Task: estimate the ML-r²SCAN result for NaInTe2 (I4/mcm, tetragonal) (remark: without LO-TO splitting).
Answer: top zone-centre optical mode 192 cm-1